Machine-learning estimates for real and hypothetical materials.

Task: estimate the ML-PBEsol result for the (11-21) facet of LuRh<sub>3</sub>Cu<sub>2</sub> in P6/mmm.
Answer: work function Φ 4.6 eV

Task: estimate the ML-r²SCAN result for the (10-13) surface of ScCu2P2 in P-3m1.
Answer: work function Φ 4.9 eV